Machine-learning estimates for known or invented materials (not simulated directly)

| Formula | Space group | Case | Functional | Remark | Result |
|---|---|---|---|---|---|
| Rh₂SrSb₂ | Fddd | - | ML-DFT-r2SCAN | - | daylight through a 10 nm film 37.2 % |
| TiTc2 | Fmmm | - | ML-DFT-r2SCAN | - | interband ε2 (1.5 eV) 39.7 |
| Cr₂Po₃TeRh₆F₄₀ | P2₁ | - | ML-r²SCAN+U+rVV10 | - | mean sound speed 2.26 km/s |
| Na3NiF6 | P21 | (011) surface, from the bulk band edges | ML-DFT-HSE06 | - | electron affinity 5.21 eV |
| Pd₄Nb₅ | P6₃/mcm | - | ML-DFT-r2SCAN | - | mean interband ε2 from 800 to 2500 nm 59.9 |
| Ga₃RhLa₃Si₂ | P6̄2m | - | ML-DFT-r2SCAN | - | elastic constant (C11) 101 GPa |
| Ga2SiF6 | Fm-3m | (210) surface, from the bulk band edges | ML-DFT-HSE06 | - | electron affinity 2.30 eV |
| Li₂Sr₆Ba₉Ge₁₂P₆ | P2₁3 | F replacing Ge (F_Ge) | ML-r²SCAN+rVV10 with HSE06 band edges | further charges may be stable | transition level below conduction band (+1/0) 0.42 eV |